Rough figures, taken from calculations and perturbed at random

compound & system & method & remark & charge-conserving binding energy for Mg_Hf(0) + Sr_Hf(-2) → Mg_Hf–Sr_Hf(-2) [eV] \\
\hline
monoclinic HfO2 & one Mg atom in place of a host Hf atom next to Sr on the Hf sublattice & approximate HSE06 & the host may rearrange around Mg_Hf–Sr_Hf(-2) & 1.3 \\